Within ML-DD-RSH-CAM, gadolinium at the palladium position (GdPd) in palladium(II) selenite (space group C2/m, no. 12) (remark: further charges may be stable; 4f levels left out) is found to have a (+1/0) level relative to the valence band maximum of 2.46 eV.
Within ML-DD-RSH-CAM, a boron-on-holmium antisite defect (BHo) in B$_2$HoN$_4$Nd (space group R32, no. 155) (remark: further charges may be stable; 4f levels left out) is found to have a (+1/0) level relative to the valence band maximum of 0.62 eV.
Within ML-r²SCAN+rVV10 with HSE06 band edges, strontium at the potassium position (SrK) in KRbS (space group Pnma, no. 62) (remark: further charges may be stable) is found to have a (+1/0) level relative to the valence band maximum of 3.37 eV.
Within ML-HSE, vanadium at the hydrogen position in C$_{15}$H$_{10}$MnO$_7$ (space group C2/c, no. 15) (remark: further charges may be stable) is found to have a (+1/0) level relative to the valence band maximum of 1.57 eV.
An yttrium-on-niobium antisite defect (YNb) in yttrium orthoniobate (space group Cmmm, no. 65) was studied in ML-HSE (remark: further charges may be stable), where its (+1/0) level relative to the valence band maximum equals 0.62 eV.
Al on Zn's site in MgZnSe2 (space group R3m) was studied in ML-r²SCAN+rVV10 with HSE06 band edges (remark: further charges may be stable), where its (+1/0) level relative to the valence band maximum equals 2.74 eV.
A tin vacancy (VSn) in O$_{20}$Si$_3$Sn$_7$ (space group Cmmm, no. 65) was studied in ML-r²SCAN with HSE06 band edges (remark: further charges may be stable), where its (+1/0) level relative to the valence band maximum equals 1.15 eV.
Lanthanum at the strontium position (LaSr) in GaNbO$_6$Sr$_2$ (space group I4/m, no. 87) was studied in ML-HSE (remark: further charges may be stable), where its (+1/0) level relative to the valence band maximum equals 4.34 eV.
Within ML-DD-RSH-CAM, an oxygen vacancy (VO) in HO$_4$RbS (space group P$\bar{1}$, no. 2) (remark: further charges may be stable) is found to have a (+1/0) level relative to the valence band maximum of 4.31 eV.
Within ML-HSE, Sr on Ag's site in Sr2AgBiS4 (space group Fmm2) (remark: further charges may be stable) is found to have a (+1/0) level relative to the valence band maximum of 1.31 eV.
Within ML-r²SCAN+rVV10 with HSE06 band edges, germanium at the arsenic position (GeAs) in AsS$_3$Sc (space group Pnma, no. 62) (remark: further charges may be stable) is found to have a (+1/0) level relative to the valence band maximum of 0.34 eV.
Within ML-DD-RSH-CAM, Al on Mg's site in Cu2MgSiSe4 (space group Pmn21) (remark: further charges may be stable) is found to have a (+1/0) level relative to the valence band maximum of 2.46 eV.